Machine-learning estimates, not calculations

Task: estimate the ML-estimated r²SCAN+rVV10 result for I4/mcm CuAl2(211) on Pbam Ca2SnO4(010) (remark: this method failed a lab check: work of separation).
Answer: work of separation 2.2 J/m2

Task: estimate the ML-estimated r²SCAN+rVV10 result for Ni3Se2(10-11) on top of PdAs2(100).
Answer: work of separation 1.58 J/m2

Task: estimate the ML-estimated r²SCAN+rVV10 result for SrNb4O6(001) on top of Ir3Ge7(110).
Answer: work of separation 1.43 J/m2

Task: estimate the ML-estimated r²SCAN+rVV10 result for Fm-3m Fe3Al(100) on Pm-3m YPd3(111).
Answer: work of separation 2.91 J/m2

Task: estimate the ML-estimated r²SCAN+rVV10 result for ScB2(11-20) on top of GeS(100) (remark: this method failed a lab check: work of separation).
Answer: work of separation 1.51 J/m2

Task: estimate the ML-estimated r²SCAN+rVV10 result for cubic CdS(110) on top of LaScO3(100).
Answer: work of separation 1.14 J/m2

Task: estimate the ML-estimated r²SCAN+rVV10 result for Mo5Ge3(100) on top of GeAsSe(001) (remark: this method failed a lab check: work of separation).
Answer: work of separation 1.26 J/m2

Q: What does ML-estimated r²SCAN+rVV10 give for P-62m Pd2Ge(11-21) on R-3 CaPdF6(01-12) (remark: this method failed a lab check: work of separation)?
A: The work of separation is 1.09 J/m2.

Task: estimate the ML-estimated r²SCAN+rVV10 result for TiAlN2(001) [rock salt (100)] on top of Bi(01-12).
Answer: work of separation 1.21 J/m2

Task: estimate the ML-estimated r²SCAN+rVV10 result for Li(110) on top of monoclinic MoTe2(001).
Answer: work of separation 1.34 J/m2

Q: What does ML-estimated r²SCAN+rVV10 give for Ir(110) on top of hexagonal BN(0001) (remark: this method failed a lab check: work of separation)?
A: The work of separation is 0.75 J/m2.

Q: What does ML-estimated r²SCAN+rVV10 give for Nb2GaC(0001) on top of Ni(110)?
A: The work of separation is 4.86 J/m2.

Q: What does ML-estimated r²SCAN+rVV10 give for TiSi2(111) (Fddd) on top of BaZnF4(110) (remark: this method failed a lab check: work of separation)?
A: The work of separation is 0.73 J/m2.

Q: What does ML-estimated r²SCAN+rVV10 give for ScAl3(110) on top of CaPtF6(01-12) (remark: this method failed a lab check: work of separation)?
A: The work of separation is 4.47 J/m2.

Task: estimate the ML-estimated r²SCAN+rVV10 result for CsF(100) on top of SiSe2(010).
Answer: work of separation 0.17 J/m2

Task: estimate the ML-estimated r²SCAN+rVV10 result for LaH2(111) on top of CuInO2(01-12) (remark: this method failed a lab check: work of separation).
Answer: work of separation 1.73 J/m2

Task: estimate the ML-estimated r²SCAN+rVV10 result for Ti5Al2C3(0001) on top of V3B4(001).
Answer: work of separation 4.34 J/m2

Q: What does ML-estimated r²SCAN+rVV10 give for LaRu2(111) on top of Pd7Se2(100)?
A: The work of separation is 3.54 J/m2.

Q: What does ML-estimated r²SCAN+rVV10 give for NbAs(101) on top of Nb2B3(010)?
A: The work of separation is 3.48 J/m2.

Q: What does ML-estimated r²SCAN+rVV10 give for BaHCl(001) on top of NaF(100)?
A: The work of separation is 0.33 J/m2.

Task: estimate the ML-estimated r²SCAN+rVV10 result for Pnma Ir3Si4(100) on Pnnm PtGe2(010).
Answer: work of separation 3.01 J/m2

Q: What does ML-estimated r²SCAN+rVV10 give for YAg(110) on top of VB(010)?
A: The work of separation is 3.3 J/m2.

Task: estimate the ML-estimated r²SCAN+rVV10 result for TiW(100) [bcc (100)] on top of YOF(0001) (remark: this method failed a lab check: work of separation).
Answer: work of separation 1.05 J/m2

Q: What does ML-estimated r²SCAN+rVV10 give for I4/m Ba2CaWO6(112) on F-43m BeTe(110)?
A: The work of separation is 1.17 J/m2.

Task: estimate the ML-estimated r²SCAN+rVV10 result for TiAl(101) on top of Fe(110).
Answer: work of separation 4.55 J/m2

Task: estimate the ML-estimated r²SCAN+rVV10 result for P2/c YTaO4(010) on Fm-3m Li2S(111).
Answer: work of separation 0.74 J/m2

Task: estimate the ML-estimated r²SCAN+rVV10 result for Ti2O3(0001) on top of TlBiTe2(0001) (remark: this method failed a lab check: work of separation).
Answer: work of separation 0.54 J/m2

Q: What does ML-estimated r²SCAN+rVV10 give for Pm-3n Nb3Au(100) on I-4 ZnGa2S4(100) (remark: this method failed a lab check: work of separation)?
A: The work of separation is 2.36 J/m2.

Task: estimate the ML-estimated r²SCAN+rVV10 result for In(110) on top of Cu2ZnSnS4(100) (remark: this method failed a lab check: work of separation).
Answer: work of separation 1.18 J/m2

Q: What does ML-estimated r²SCAN+rVV10 give for MgBr2(0001) on top of SrGa2Te4(110)?
A: The work of separation is 0.14 J/m2.

Task: estimate the ML-estimated r²SCAN+rVV10 result for Imma BaAg2(011) on P6/mmm ZrB2(11-20).
Answer: work of separation 1.84 J/m2

Task: estimate the ML-estimated r²SCAN+rVV10 result for Pmmn CuTe(001) on Fm-3m KF(100) (remark: this method failed a lab check: work of separation).
Answer: work of separation 0.19 J/m2